Machine-learning estimates, not calculations

We ran surrogate DFT-HSE06 on the (Ag_Si + Ag_Si) complex in 4H-SiC in P63mc and found that its binding energy for neutral pair from neutral constituents (energy cost of separating the pair) is 0.34 eV. When the (Na_i + Hf_Zr) complex in m-ZrO2 is calculated with ML-DFT-HSE06, the binding energy for Hf_Zr⁰ + Na_i¹⁺ -> (Hf_Zr-Na_i)¹⁺ (energy cost of separating the pair) is 0.03 eV.